crystal	theory	remark	static dielectric constant
amorphous Ge48Ga42Hf10 oxide	ML-r²SCAN	a learned potential made the glass	9.9
melt-quenched amorphous In2O3-SiO2-SnO2-Ta2O5 (molar ratio 35.2:36.6:22.5:5.6)	ML-r²SCAN	a learned potential made the glass	12.6
melt-quenched amorphous ZnO-SiO2-WO3-SnO2 (molar ratio 33:26:24:17)	ML-r²SCAN	a learned potential made the glass	9.6
melt-quenched amorphous SiO0.86N0.76	ML-r²SCAN	a learned potential made the glass	6.01
melt-quenched amorphous TiO2-Bi2O3-PbO (molar ratio 82.9:10.5:6.6)	ML-r²SCAN	a learned potential made the glass	32.2
melt-quenched amorphous Ga52Si48	ML-r²SCAN	a learned potential made the glass	17.6
melt-quenched amorphous HfO2-In2O3 (molar ratio 75.8:24.2)	ML-r²SCAN	a learned potential made the glass	18.2
melt-quenched amorphous Al0.7Si0.18Hf0.12O0.66N0.66	ML-r²SCAN	a learned potential made the glass	10.8
melt-quenched amorphous SnO2-In2O3-SiO2 (molar ratio 52.7:19.8:27.5)	ML-r²SCAN	a learned potential made the glass	12.4
melt-quenched amorphous SiO2-CaO-B2O3 (molar ratio 69:29.4:1.5)	ML-r²SCAN	a learned potential made the glass	6.46
amorphous Ni40Hf31Ta15Nb14 oxide	ML-r²SCAN	a learned potential made the glass	18.0
melt-quenched amorphous TiO2-GeO2-Ta2O5-Nb2O5 (molar ratio 52.1:29.6:10.1:8.3)	ML-r²SCAN	a learned potential made the glass	17.7
melt-quenched amorphous In2O3-Al2O3-SiO2 (molar ratio 49.1:23.3:27.6)	ML-r²SCAN	a learned potential made the glass	11.9
amorphous Fe62Hf22Al16 oxynitride with 6% N	ML-r²SCAN	a learned potential made the glass	15.5
melt-quenched amorphous Hf0.82Zn0.18O0.73N0.73	ML-r²SCAN	a learned potential made the glass	24.0
melt-quenched amorphous Zr0.71La0.23Al0.06O0.91N0.63	ML-r²SCAN	a learned potential made the glass	26.9
melt-quenched amorphous SiO2-ZrO2-TiO2 (molar ratio 49:29:22)	ML-r²SCAN	a learned potential made the glass	10.3
melt-quenched amorphous GaO0.21N0.86	ML-r²SCAN	a learned potential made the glass	12.0
melt-quenched amorphous TeO2-WO3 (molar ratio 67:33)	ML-r²SCAN	a learned potential made the glass	23.7
melt-quenched amorphous Al2O3-PbO-HfO2 (molar ratio 34.2:56.4:9.4)	ML-r²SCAN	a learned potential made the glass	14.5
melt-quenched amorphous Te68Al25Se7	ML-r²SCAN	a learned potential made the glass	17.7
amorphous Zr52Lu48 oxynitride with 50% N	ML-r²SCAN	a learned potential made the glass	23.7
melt-quenched amorphous TeO2-Al2O3 (molar ratio 83:17)	ML-r²SCAN	a learned potential made the glass	15.1
amorphous Si88N12 at 2.320 g/cm³	ML-r²SCAN	a learned potential made the glass	16.3